These calculated values have been blurred a little, so none is exact

monoclinic ZrO2, diffusing Ga interstitials with charge +3
functional: approximate r2SCAN
migration enthalpy (within the (1 0 0) plane): 2.02 eV

β-Ga2O3, Cl on the O site paired with a O vacancy carrying total charge +3
functional: approximate HSE06
remark: The guest and the vacancy have formal charges of one sign, so they may repel, and be kept together only by the definition
diffusion barrier (along [0 1 0]): 1.96 eV

SrTiO3 (I4/mcm), vacancy-mediated fluorine diffusion, tetragonal, on O's site, paired with a vacancy of O, charge +3
functional: approximate r2SCAN
remark: The guest and the vacancy have formal charges of one sign, so they may repel, and be kept together only by the definition
migration barrier (in all three dimensions): 0.11 eV

HfO2 (Pca21), mobile interstitial Al in the +3 charge state, polar orthorhombic
functional: approximate HSE06
remark: 1 of the search's elastic bands or relaxations gave no result, which could hide a lower path
rate-limiting migration barrier (along [0 0 1]): 2.01 eV

rutile TiO2, Ru atom at an interstitial site carrying total charge +2
functional: approximate r2SCAN
remark: The test that the top is a first-order saddle didn't settle
migration barrier (along [0 0 1]): 3.07 eV

AlAs (F-43m), interstitially diffusing Co [+1], zinc-blende, unpaired electrons: 2
functional: approximate r2SCAN
diffusion barrier (in all three dimensions): 0.4 eV

Si (Fd-3m), In migration by the vacancy mechanism, diamond-cubic, on Si's site, paired with a vacancy of Si, charge 0, unpaired electrons: 1
functional: approximate r2SCAN
migration energy (in all three dimensions): 2.29 eV

Rh, In_Rh with a neighbouring V_Rh, fcc
functional: approximate r2SCAN
hopping barrier for long-range diffusion (in all three dimensions): 2.24 eV